Estimates, from a fitted model

Columns: ML-estimated lattice constant [Å]; ML-estimated Debye temperature [kelvins]; ML-estimated enthalpy of formation [eV per atom]; ML-estimated thermal conductivity [W/(cm K)]; ML-estimated point of fusion [kelvins]
trigonal Co11Ga2O26Sr6 (#164) is 5.60 414 -1.94 0.038 1654
tetragonal SrCu9Al4 (#140) is 8.5 358 -0.21 0.55 1254
tetragonal Yb5Pt17Fe4C6 (#123) is 4.72 213 -0.48 0.052 1559
cubic Mn3YB (#221) is 5.61 448 -0.28 0.051 1553
tetragonal YFe7.02Al4.98 (#139) is 6.9 486 -0.30 0.11 1551
hexagonal NbPIr (#189) is 6.03 324 -0.84 0.079 2088
tetragonal CeCu2.2Si1.1Ge0.9 (#139) is 4.18 334 -0.56 0.12 1531
trigonal dihafnium nitride (#162) is 4.31 344 -1.38 0.21 2823
rhombohedral NaSmTe2 (#166) is 4.47 188 -1.51 0.016 1528
Ca0.28Na0.72Fe2As2 (I4/mmm) is 3.87 255 -0.39 0.025 1290
hexagonal CuGeTb (#189) is 4.54 333 -0.71 0.08 1598
hexagonal barium gallate (#182) is 5.93 350 -2.58 0.036 1904
cubic CoSnTe (#216) is 6.7 308 -0.22 0.033 1174
tetragonal PrRh2B2 (#139) is 3.94 334 -0.71 0.22 1935
tetragonal CaMn6GeO12 (#142) is 9.7 545 -2.21 0.030 1667
cubic SrMn3V4O12 (#204) is 7.2 591 -2.52 0.027 1676
Al4Sn2TeO (P4/mmm) is 4.93 275 -0.59 0.048 979
LiMgGePt (F-43m) is 6.17 304 -0.67 0.49 1435
hexagonal Mn0.09Fe0.91NiGe (#194) is 4.03 357 -0.24 0.079 1230
Eu2NbCoO7 (Fd-3m) is 8.4 426 -2.92 0.030 2000
tetragonal YCuSb2 (#129) is 4.25 225 -0.71 0.23 1389
CeSeI (P3m1) is 4.61 171 -2.02 0.012 1578
MnHo2S4 (Fd-3m) is 11.0 264 -1.96 0.029 1829
hexagonal Cu7O4 (#191) is 4.53 190 -0.62 0.049 1505